# ML estimates

O8 Ru3 Zn2 (space group P63mc) by ML-r2SCAN+U (remark: without LO-TO splitting) => highest-frequency Γ mode without LO–TO splitting 711 cm^-1
amorphous Ti53Ta17Y15Hf15 oxide by ML-r2SCAN+rVV10 (remark: a learned potential made the glass) => elastic modulus 121 GPa
La1 Sb1 Te3 (space group Pnma) by ML-rev-vdW-DF2 => estimated band gap Eg 0.44 eV
FePO4·H2O (space group C2/c), (20-1)-oriented surface, from the bulk band edges by ML-r2SCAN+U => ionization potential (IP) 8.40 eV
Ag1 Ga2 Mo4 (space group P1) by ML-r²SCAN => intraband plasma frequency 2.82 eV
Ga1 Gd1 Mn1 O6 Sr1 (space group P21) by ML-r2SCAN+U => bulk elastic modulus 186 GPa
ZrBr(OH)2 bilayer (space group No. 62) by ML-r2SCAN+rVV10 (remark: this method failed a lab check) => work of separation W_sep 0.554 J/m^2
Mg2 Pt2 Tb1 Te3 (space group P63mc) by ML-r²SCAN => formation energy per atom -1.00 eV atom⁻¹
a-Pb17.7Ti15.3La4.3W2O60.7 by ML-r2SCAN+rVV10 (remark: a learned potential made the glass) => elastic modulus 50.3 GPa
Mg3 O6 Sb1 (space group P2), neutral V(O), in the oxygen-rich limit by ML-r²SCAN => formation enthalpy 0.15 eV
Fm-3m Na2S (111)/R-3m KNdS2 (10-14) junction by ML-r2SCAN+rVV10 with HSE06 band edges (remark: 4f levels left out) => ΔEv (Na2S relative to KNdS2) -0.23 eV
K5Br3Cl2 (space group P-421m) by ML-r2SCAN+rVV10 (remark: without LO-TO splitting) => highest-frequency Γ mode without LO–TO splitting 176 cm^-1
a-Ti21.1Al14.7O64.2 by ML-r2SCAN+rVV10 (remark: a learned potential made the glass) => elastic modulus 140 GPa
amorphous Si72B24Pt4 oxynitride with 35% N by ML-r2SCAN+rVV10 (remark: a learned potential made the glass) => elastic modulus 102 GPa
a-Si35Sr2.6O41.8N20.6 by ML-HSE06 (remark: a learned potential made the glass) => estimated Eg (with band tails) 4.44 eV
R-3m KNdS2 (10-14) contacted by P-3m1 Sb2Te (0001) by ML-r2SCAN+rVV10 with HSE06 band edges (remark: this method failed a lab check; 4f levels left out) => n-type SBH 1.78 eV
Al2 Ba2 Zn1 (space group C2/m) by ML-r²SCAN => shear modulus G 13.9 GPa
Na1 O5 Sc3 (space group C2/m) by ML-r2SCAN+rVV10 => estimated band gap Eg 3.94 eV
C1 Mo8 O32 Zr3 (space group C2), (111)-oriented surface by ML-r²SCAN => surface energy per unit area 0.48 J/m^2
Bi1 O6 W1 Y1 (space group P-31c), (30-31)-oriented surface by ML-r²SCAN => ionization potential (IP) 6.41 eV
Co2 Hf2 Zn3 (space group C2/m) by ML-r²SCAN => formation energy per atom -0.23 eV atom⁻¹
amorphous germanium-silicon-antimony (25 at.% Ge, 70 at.% Si and 5 at.% Sb) by ML-r²SCAN (remark: a learned potential made the glass) => low-frequency dielectric constant 16.5
Co(0001) on YOF(0001) (rhombohedral oxyfluoride structure) by ML-r2SCAN+rVV10 with HSE06 band edges => n-type SBH 3.08 eV
K1 O12 P4 Y1 (space group C2/c), O(i), defect formation energy minimized over growth conditions by ML-r2SCAN with HSE06 band edges (remark: further charges may be stable) => defect formation energy E^f for a mid-gap Fermi level 1.98 eV
Ti4CoNi (space group F-43m) by ML-r²SCAN => intraband plasma frequency 1.57 eV
CdSe (0001)/Ni2In3 interface by ML-r2SCAN with HSE06 band edges (remark: this method failed a lab check) => n-type SBH -0.09 eV
amorphous Si48Y44Ge8 oxide by ML-r²SCAN (remark: a learned potential made the glass) => low-frequency dielectric constant 10.0
Al5 Ga1 Se6 (space group C2/m), Al(i) by ML-r2SCAN with HSE06 band edges (remark: further charges may be stable) => transition level ε(+/0) measured from the VBM 1.58 eV
O3 Y2 (space group C2/m), N(O) by ML-HSE06 (remark: further charges may be stable) => transition level ε(0/−) measured from the VBM 2.03 eV
a-Dy0.9Ta0.1O1.37N0.15/MoS2 monolayer heterojunction by ML-r2SCAN with hybrid band edges (remark: a learned potential made the glass; this method failed a lab check; 4f levels left out) => electron tunneling barrier 3.12 eV
Ca1 Pd1 Si1 (space group Pnma), Pd_Si–Si_Pd double antisite, charge: 0 by ML-r²SCAN => formation energy of a close antisite pair 0.98 eV
Bi5 Fr1 Se8 (space group C2/m) by ML-r2SCAN+rVV10 => formation energy per atom -0.56 eV atom⁻¹